Calculated results with some random noise added

formula, system, theory, remark, result
zircon (ZrSiO4), lanthanum–fluorine defect pair (La_Zr–F_O), approximate hybrid DFT (HSE06), F_O–La_Zr(-2) has rearranged away from the named sites; the host may rearrange around F_O–La_Zr(-2), (0/−2) charge transition level below the CBM 0.71 eV
GaP, hydrogen–nitrogen defect pair (H_i–N_P), approximate hybrid DFT (HSE06), -, (+1/0) charge transition level below the CBM 0.75 eV